Values estimated by a neural network for possibly hypothetical materials (not calculations).

Calculations on a Cu3Au (111) coating on B-terminated Mo2B (001) (CuAl2 type) with ML-r2SCAN+rVV10 (remark: this method failed a lab check) yield a work of interfacial separation per unit area of 3.25 J m-2.
With ML-r2SCAN+rVV10, we obtain for a Pt3Sn (111) coating on TiSi2 (010) (C54 structure) (remark: this method failed a lab check) a work of interfacial separation per unit area of 3.42 J m-2.
Calculations on a Ni (111) coating on Ti-terminated Ti5Si3 (10−11) (Mn5Si3 type) with ML-r2SCAN+rVV10 (remark: this method failed a lab check) yield a work of interfacial separation per unit area of 4.28 J m-2.
Calculations on Na(110) on MoN-ended MoN(11−20) (δ-MoN structure) with ML-r2SCAN+rVV10 (remark: this method failed a lab check) yield a work of interfacial separation per unit area of 1.38 J m-2.
With ML-r2SCAN+rVV10, we obtain for a Ta (110) coating on V-terminated V3Si (001) (A15 type) (remark: this method failed a lab check) a work of interfacial separation per unit area of 4.71 J m-2.
Calculations on a Zn (0001) coating on Hf-terminated SrHfO3 (101) (orthorhombic perovskite type) with ML-r2SCAN+rVV10 (remark: this method failed a lab check) yield a work of interfacial separation per unit area of 0.86 J m-2.
Calculations on Cd(0001) on BaO-ended BaZrO3(001) (cubic perovskite structure) with ML-r2SCAN+rVV10 (remark: this method failed a lab check) yield a work of interfacial separation per unit area of 0.60 J m-2.
Calculations on an Ag (001) coating on Ta2C (01−12) (anti-CdI2 type) with ML-r2SCAN+rVV10 (remark: this method failed a lab check) yield a work of interfacial separation per unit area of 2.69 J m-2.
Calculations on Pd(001) on TaN-ended Ta2N(−12−11) (ε-Fe2N structure) with ML-r2SCAN+rVV10 (remark: this method failed a lab check) yield a work of interfacial separation per unit area of 4.64 J m-2.
Calculations on a Sn (100) coating on SnO2 (100) (rutile type) with ML-r2SCAN+rVV10 (remark: this method failed a lab check) yield a work of interfacial separation per unit area of 0.80 J m-2.
With ML-r2SCAN+rVV10, we obtain for TiN(001) on MoB2(10−14) (rhombohedral MoB2 structure) (remark: this method failed a lab check) a work of interfacial separation per unit area of 2.14 J m-2.
With ML-r2SCAN+rVV10, we obtain for Mo(110) on RuSi(110) (caesium chloride structure) (remark: this method failed a lab check) a work of interfacial separation per unit area of 4.64 J m-2.